Surrogate-model predictions for known or invented materials.

When Cu2InAlS4 (I-42m) is calculated with ML-GW (G0W0@r2SCAN), the estimated band gap is 1.28 eV. We ran ML-PBEsol + spin-orbit coupling on Na2Ga3 (Immm) and found that its bulk resistivity at room temperature is 26.2 uOhm cm. When a dilute Sb dopant in Nb (Im-3m) is calculated with ML-DFT-r2SCAN, the heat of solution ΔH_sol from the pure element is -1.06 eV. When the (122) surface of Li4CdAs2 (Amm2) is calculated with ML-r2SCAN+rVV10, the valence band maximum below the vacuum level is 3.71 eV. We ran ML-DFT-r2SCAN on Mg2Zn2SO3 (R3) and found that its electronic part of the relative permittivity (ε_el) is 3.66. We ran ML-HSE06 + spin-orbit coupling on the SiGe (Ge fraction 0.90625)/MgSSe (Se fraction 0.625) interface, (110) orientation, at the in-plane lattice constant of Si0.5Ge0.5 (remark: this method failed a lab check) and found that its conduction band offset of MgS0.375Se0.625 with respect to Si0.09375Ge0.90625 is 0.30 eV. When P-3m1 SrZn2P2(10-11) on top of P21/m Zn3Mo2O9(101), coincidence cell 2 is calculated with ML-r2SCAN+rVV10 (remark: this method failed a lab check), the work of interfacial separation is 0.70 J m⁻². We ran ML-DFT-r2SCAN on VPd2Cu (Pnma) and found that its estimated band gap is 0.00 eV. We ran ML-r2SCAN and HSE06 on RbLi3LuSb3 (P-6) and found that its static relative permittivity is 14.3. When the (11-1) surface of AlTiSbO6 (Pc) is calculated with ML-DFT-r2SCAN, the E_surf is 1.35 J m⁻². When NbVCrS2O14 (R-3) is calculated with ML-DFT-r2SCAN, the rigidity modulus is 36.7 GPa. When interstitial Se in Er2CaSe4 (Fd-3m) is calculated with ML-r2SCAN+rVV10 with HSE06 band edges (remark: further charges may be stable; 4f levels left out), the (+/0) charge transition level above the VBM is 0.36 eV.